| compound | method | remark | ΔVt [V] |
|---|---|---|---|
| amorphous SiO2/HfO2 with an oxide layer of 75% Sr and 25% Zr | ML-r2SCAN | a learned potential made the glass; this method failed a lab check; the HfO2 is largely crystalline | -0.946 |
| a-SiO₂/(Mo,P)Ox/a-HfO₂ (Mo:P = 50:50 in the interlayer) | ML-r2SCAN | a learned potential made the glass; this method failed a lab check; the HfO2 is largely crystalline | -0.358 |
| a-SiO₂/(Ca,Ga)Ox/a-HfO₂ (Ca:Ga = 50:50 in the interlayer) | ML-r2SCAN | a learned potential made the glass; this method failed a lab check; the HfO2 is largely crystalline | -0.456 |
| a-SiO₂/(Al,Sn)Ox/a-HfO₂ (Al:Sn = 75:25 in the interlayer) | ML-r2SCAN | a learned potential made the glass; this method failed a lab check; the HfO2 is largely crystalline | 0.088 |
| amorphous SiO2/HfO2 with an oxide layer of 50% Be and 50% W, at 10.9×10¹⁴ cations/cm² | ML-r2SCAN | a learned potential made the glass; this method failed a lab check; the HfO2 is largely crystalline | 0.010 |
| a-SiO₂/(Li,Be)Ox/a-HfO₂ (Li:Be = 75:25 in the interlayer) | ML-r2SCAN | a learned potential made the glass; this method failed a lab check; the HfO2 is largely crystalline | -0.677 |
| a-SiO₂/a-HfO₂ interface with TaO_x interlayer (Ta dose 10.9×10¹⁴ cm⁻²) | ML-r2SCAN | a learned potential made the glass; this method failed a lab check; the HfO2 is largely crystalline | -0.220 |
| amorphous SiO2/HfO2 with an oxide layer of 50% Y and 50% Zr | ML-r2SCAN | a learned potential made the glass; this method failed a lab check; the HfO2 is largely crystalline | -0.230 |